ML-r2SCAN meta-GGA predicts that Ti6AuSn (No. 200) has a plasma frequency of 2.2 eV.
ML-r2SCAN meta-GGA predicts that Ba2K4Ge3In (P-4m2) has a plasma frequency of 1.8 eV.
ML-r2SCAN+rVV10 predicts that La4SnAsS2 (No. 10) has a plasma frequency of 3.0 eV.
ML-r2SCAN+rVV10 predicts that Mn3Al2Tl9Te2Se20 (Cm) has a plasma frequency of 1.2 eV.
ML-r2SCAN meta-GGA predicts that Sr2Pd3BaGa4 (P-4m2) has a plasma frequency of 3.9 eV.
ML-r2SCAN meta-GGA gives HfZn7 (R-3m) a plasma frequency of 5.1 eV.
ML-r2SCAN meta-GGA gives Ti6ZnRh6W2 (No. 71) a plasma frequency of 3.3 eV.
ML-r2SCAN meta-GGA gives KBa2RuNb2O9 (No. 10) a plasma frequency of 1.7 eV.
ML-r2SCAN meta-GGA predicts that Y3Ti2VPd7 (C2) has a plasma frequency of 2.0 eV.
ML-r2SCAN meta-GGA predicts that Sc2AgGa2 (No. 127) has a plasma frequency of 3.5 eV.
ML-r2SCAN meta-GGA predicts that TmCr4Al8 (No. 139) has a plasma frequency of 2.1 eV.
ML-r2SCAN meta-GGA predicts that V6CoGe (Pm-3) has a plasma frequency of 2.7 eV.
ML-r2SCAN meta-GGA gives Mg15Fe (No. 187) a plasma frequency of 4.6 eV.
ML-r2SCAN meta-GGA predicts that Ca5Bi3O12 (No. 189) has a plasma frequency of 1.4 eV.
ML-r2SCAN meta-GGA gives Mn2InBiAs2Ru6 (No. 225) a plasma frequency of 3.5 eV.
ML-r2SCAN meta-GGA gives Al2Ni5Pt3W2 (P2) a plasma frequency of 2.6 eV.